Pb3Au on amorphous Al2O3 by ML-r2SCAN meta-GGA (remark: a learned potential made the glass; this method failed a lab check) → effective metal work function 4.04 eV
TcV gate electrode on amorphous HfO2, with 4.5 interfacial O atoms per nm² by ML-r2SCAN meta-GGA (remark: a learned potential made the glass; this method failed a lab check) → effective metal work function 4.27 eV
largely disordered Zr3Ca gate electrode on amorphous HfO2 by ML-r2SCAN meta-GGA (remark: a learned potential made the glass; this method failed a lab check) → effective metal work function 3.38 eV
TaTi gate electrode on amorphous Al2O3 by ML-r2SCAN meta-GGA (remark: a learned potential made the glass; this method failed a lab check) → effective metal work function 3.76 eV
In3Ni gate electrode on amorphous Al2O3, with 7 interfacial O atoms per nm² by ML-r2SCAN meta-GGA (remark: a learned potential made the glass; this method failed a lab check) → effective metal work function 5.01 eV
crystalline Mo3ZrN4 gate electrode on amorphous HfSiO4 by ML-r2SCAN meta-GGA (remark: a learned potential made the glass; this method failed a lab check) → effective metal work function 3.93 eV
Tl gate electrode on amorphous HfO2 by ML-r2SCAN meta-GGA (remark: a learned potential made the glass; this method failed a lab check) → effective metal work function 3.83 eV
Ta3Tc on amorphous HfO2 by ML-r2SCAN meta-GGA (remark: a learned potential made the glass; this method failed a lab check) → effective metal work function 3.78 eV
crystalline Ti3WC4 on amorphous ZrO2 by ML-r2SCAN meta-GGA (remark: a learned potential made the glass; this method failed a lab check) → effective metal work function 4.13 eV
crystalline Ta3Be gate electrode on amorphous SiO2 by ML-r2SCAN meta-GGA (remark: a learned potential made the glass; this method failed a lab check) → effective metal work function 3.98 eV
Ti3Ir gate electrode on amorphous Al2O3 by ML-r2SCAN meta-GGA (remark: a learned potential made the glass; this method failed a lab check) → effective metal work function 3.73 eV
crystalline Ti3YN4 on amorphous Al2O3 by ML-r2SCAN meta-GGA (remark: a learned potential made the glass; this method failed a lab check) → effective metal work function 3.22 eV
crystalline Zr3ScC4 on amorphous HfO2 with 4.5 O/nm² between them by ML-r2SCAN meta-GGA (remark: a learned potential made the glass; this method failed a lab check) → effective metal work function 3.57 eV
CoZn gate electrode on amorphous ZrO2, with 7 interfacial O atoms per nm² by ML-r2SCAN meta-GGA (remark: a learned potential made the glass; this method failed a lab check) → effective metal work function 4.65 eV
crystalline Nb3HfN4 gate electrode on amorphous ZrO2 by ML-r2SCAN meta-GGA (remark: a learned potential made the glass; this method failed a lab check) → effective metal work function 3.60 eV
W3Ti gate electrode on amorphous HfSiO4 by ML-r2SCAN meta-GGA (remark: a learned potential made the glass; this method failed a lab check) → effective metal work function 4.09 eV
LuHf gate electrode on amorphous ZrO2 by ML-r2SCAN meta-GGA (remark: a learned potential made the glass; this method failed a lab check) → effective metal work function 3.60 eV
LuTa gate electrode on amorphous SiO2 by ML-r2SCAN meta-GGA (remark: a learned potential made the glass; this method failed a lab check) → effective metal work function 3.30 eV
Ta3La gate electrode on amorphous ZrO2 by ML-r2SCAN meta-GGA (remark: a learned potential made the glass; this method failed a lab check) → effective metal work function 3.58 eV
Sr gate electrode on amorphous Al2O3, with 7 interfacial O atoms per nm² by ML-r2SCAN meta-GGA (remark: a learned potential made the glass; this method failed a lab check) → effective metal work function 3.23 eV
MoPb gate electrode on amorphous ZrO2 by ML-r2SCAN meta-GGA (remark: a learned potential made the glass; this method failed a lab check) → effective metal work function 4.20 eV
crystalline Ba3TaN4 gate electrode on amorphous HfO2 by ML-r2SCAN meta-GGA (remark: a learned potential made the glass; this method failed a lab check) → effective metal work function 3.66 eV
NiPb gate electrode on amorphous Al2O3 by ML-r2SCAN meta-GGA (remark: a learned potential made the glass; this method failed a lab check) → effective metal work function 4.15 eV
IrPt gate electrode on amorphous SiO2 by ML-r2SCAN meta-GGA (remark: a learned potential made the glass; this method failed a lab check) → effective metal work function 5.08 eV